# Learned estimates of DFT results for possibly hypothetical materials (not calculations)

We ran ML-DFT-r2SCAN on orthorhombic In5Si2 [Cmcm] (remark: without LO-TO splitting) and found that its top zone-centre optical mode is 305 cm^-1. When a neutral vacant O site (Vac_O) in monoclinic K3YO4 [P2/c] (O-rich) is calculated with ML-r2SCAN+rVV10, the formation energy is 1.19 eV.